Predictions of a model fitted to DFT

AlInN$_2$(010) [Pmc2$_1$] [wurtzite (10-10)] on HfO$_2$(100) [Pca2$_1$] by ML-r²SCAN+rVV10 (remark: this method failed a lab check) => work of separation per unit area 1.63 J/m2
orthorhombic Ag1 O6 Ta1 W1 in Ima2, #46, (231) surface by ML-r²SCAN+rVV10 => surface formation energy 1.08 J/m2
monoclinic Hg1 Te2 Zn1 in Cm, #8 by ML-HSE06 with spin-orbit coupling where it matters, averaged at 300 K, over all directions => average hole effective mass (HSE06) 0.36 m₀
Tl in W at 800 K by ML-r2SCAN meta-GGA => segregation free energy at grain boundaries (ΔF$_{seg}$) -1.86 eV
amorphous SiO$_2$-TiO$_2$-Ta$_2$O$_5$ (molar ratio 64.9:28.7:6.4) by ML-r2SCAN meta-GGA (remark: a learned potential made the glass) => static relative permittivity ε$_r$ 7.31
cubic Bi1 Fe1 Sc1 in F$\bar{4}$3m, #216 by ML-DFT (PBEsol) => B$_0$ 91 GPa
CaCd$_2$P$_2$(10$\bar{1}$1) [P$\bar{3}$m1] contacted by Pa(101) [I4/mmm] by ML-r²SCAN+rVV10 with HSE06 band edges (remark: this method failed a lab check) => n-type barrier height 0.37 eV
ReTi gate on a-ZrO$_2$, with 2 interfacial O atoms per nm² by ML-r2SCAN meta-GGA (remark: a learned potential made the glass) => unrelaxed W$_{ad}$ 4.17 J/m2
monoclinic As1 F4 La8 N3 in P2/m, #10 by ML-r2SCAN meta-GGA => plasma energy ħω_p 3.05 eV
Ag7SiF12 in Immm by ML-r2SCAN meta-GGA => modulus of rigidity (G) 8.3 GPa
trigonal Ge1 Mo4 Ta6 Ti3 Zn2 in P3m1, #156, (11$\bar{2}$1) surface by ML-r²SCAN+rVV10 => surface formation energy 2.80 J/m2
monoclinic Cr3 Nb2 O12 V1 in Cm, #8, (010) surface, from the bulk band edges by ML-HSE06 hybrid DFT => ionization potential (IP) 6.89 eV
orthorhombic Pd5 Sb1 Zn6 in Immm, #71 by ML-r2SCAN meta-GGA => plasma energy ħω_p 5.20 eV
monoclinic potassium pentazolate in P2/c, #13 by ML-r2SCAN meta-GGA => hole mass 7.5 m₀
Re(0001) deposited on NaF(001) by ML-r²SCAN+rVV10 with HSE06 band edges => n-type barrier height 4.17 eV
monoclinic zinc silicon diphosphide in C2/m, #12, phosphorus-on-silicon antisite defect by ML-r²SCAN with HSE06 band edges (remark: further charges may be stable) => (0/-1) defect level above the top of the valence band 1.28 eV